Estimates, from a fitted model

# ML-estimated formation enthalpy [eV/atom]; ML-estimated Debye temperature [K]; ML-estimated volume per atom [Å³/atom]
ScPb3: -0.33 130 27
scandium difluoride: -3.7 480 12.6
Tm2CrO6: -3.0 380 12.3
Ta3O: -1.0 300 14.7
Li4Sn2Sb3Te9: -0.50 170 29
Na6Al2ClF13: -3.2 430 12.6
Na0.736K0.184Co2.07S4: -0.64 310 18.1
Ba2Li3CrCl3O14: -1.5 290 14.1
Cs2CoO2 (I4/mmm, no. 139): -1.4 170 25
Mg7Sn2: -0.18 290 23
HfF: -2.2 280 15.2
BeCr2F8: -3.1 430 13.0
TlBrO2: -0.62 160 19.0
Sn0.91Pb0.09: -0.04 170 28
Rb4NiPb2SO10: -1.6 230 17.3
Si2P: -0.18 500 19.5